Machine-learning estimates, not calculations

Pt3Sn (111)–Si-terminated Mo3Si (110) interface; ML-predicted r2SCAN+rVV10 (remark: this method has passed no lab check, and failed one on pairs that react); work of separation: 3.34 J m⁻²
Fm-3m YN(100) on C2/c BiVO4(010); ML-predicted r2SCAN+rVV10; work of separation: 1.41 J m⁻²
delafossite PtCoO2 (0001) deposited on cubic SrTl (111); ML-predicted r2SCAN+rVV10; work of separation: 3.48 J m⁻²
hexagonal BaAg5 (11-21) deposited on rhombohedral Bi (01-12); ML-predicted r2SCAN+rVV10; work of separation: 1.14 J m⁻²